Rough figures, taken from calculations and perturbed at random.

Approximate HSE06 acceptor ionization energy (0/-1) for F on O's site next to a vacancy of O in wurtzite BeO (P63mc): about 6.95 eV.
This section concerns a complex of an Ag atom occupying a Zn lattice site and a Li atom occupying a Zn lattice site in OZn (remark: Li_Zn probably holds its hole too weakly here), whose pairing energy for Ag$_{\mathrm{Zn}}^{0}$ + Li$_{\mathrm{Zn}}^{-1}$ ⇌ (Ag$_{\mathrm{Zn}}$-Li$_{\mathrm{Zn}}$)$^{-1}$ (> 0 is attractive) in approximate r²SCAN is 0.20 eV.
Note that the approximate r²SCAN E(+1/0) - E$_{VBM}$ for a complex of a F atom occupying an O lattice site and a F interstitial defect in GaInO$_{4}$Zn (P2/m, ordered arrangement of the alloy atoms) is about -0.2 eV.
The approximate dielectric-dependent hybrid with spin–orbit coupling result for the valence-band edge of LaScO$_{3}$ above that of YGa$_{0.25}$Lu$_{0.75}$O$_{3}$ of the LaScO$_{3}$/YGa$_{0.25}$Lu$_{0.75}$O$_{3}$ heterojunction (substrate: YGa$_{0.25}$Lu$_{0.75}$O$_{3}$(001)) is -0.36 eV.
Within the approximate r²SCAN approximation, the solute-vacancy binding energy (positive = attractive) for vacancy-assisted diffusion of substitutional Mo on Ni sites in Ni takes the value about 0.01 eV.
Turning to S migration by the interstitial mechanism in HfO2 (Pca21, polar orthorhombic, charge -2), the approximate r²SCAN activation barrier for 3D migration (upper bound) amounts to 1.9 eV.
Density functional theory with approximate r2SCAN+rVV10 with HSE06 band edges puts the conduction-band edge of HgCdTe$_{2}$ above that of ZnSnP$_{2}$ for HgCdTe$_{2}$(100) [zincblende (110)] grown on ZnSnP$_{2}$(110) at -1.86 eV.
Modelling a substitutional Mg impurity (Al or Ga site) at the AlAs/GaAs(001) interface (1.56×10¹⁴/cm²) with approximate HSE06, one finds that the interfacial segregation energy relative to bulk AlAs is -0.11 eV.
